## CsBaTlF4 (space group I41/amd)
ML-DFT-r2SCAN results
mean sound speed: 1.64 km/s

## MnRh6Ga5 (space group Cmmm)
ML-DFT-r2SCAN results
mean sound speed: 3.34 km/s

## V2NiGeRh6 (space group Pmm2, no. 25)
ML-DFT-r2SCAN results
mean sound speed: 3.40 km/s

## Sn4Pd3CoLa2 (space group P4mm, no. 99)
ML-DFT-r2SCAN results
mean sound speed: 2.12 km/s

## Y3Zn3Fe4Si9 (space group P-4)
ML-DFT-r2SCAN results
mean sound speed: 4.13 km/s

## Hf6BNi2 (space group P-62m, no. 189)
ML-DFT-r2SCAN results
mean sound speed: 2.19 km/s

## La6AgGa (space group I4/mmm)
ML-DFT-r2SCAN results
mean sound speed: 1.81 km/s

## AuSiNS (space group Pca21)
ML-r2SCAN+rVV10 results
mean sound speed: 2.39 km/s

## AlLu3O6 (space group Cmc21, no. 36)
ML-DFT-r2SCAN results
mean sound speed: 3.32 km/s

## C15 Laves phase Rh2Ba
ML-DFT-r2SCAN results
mean sound speed: 2.05 km/s

## In5Co4Ga (space group P4/mmm)
ML-DFT-r2SCAN results
mean sound speed: 2.48 km/s

## Be6SiC4 (space group Pnma, no. 62)
ML-DFT-r2SCAN results
mean sound speed: 7.23 km/s

## Au6Mg2C (space group Fm-3m)
ML-DFT-r2SCAN results
mean sound speed: 1.56 km/s

## SrInGa3 (space group I-4m2)
ML-DFT-r2SCAN results
mean sound speed: 2.47 km/s

## La2PH2SeOF5 (space group P-3m1, no. 164)
ML-DFT-r2SCAN results
mean sound speed: 2.77 km/s

## GaAuSrSi2 (space group R3m, no. 160)
ML-DFT-r2SCAN results
mean sound speed: 2.50 km/s